Within an ML model of a dielectric-dependent hybrid with spin–orbit coupling, Ba0.5Pb0.5Hf0.75Ti0.25O3/LaLu0.75Y0.25O3 on BaZr0.75Ti0.25O3(001) (remark: this method failed a lab check) is found to have a hole barrier from Ba$_{0.5}$Pb$_{0.5}$Hf$_{0.75}$Ti$_{0.25}$O$_{3}$ into LaLu$_{0.75}$Y$_{0.25}$O$_{3}$ of 0.1 eV.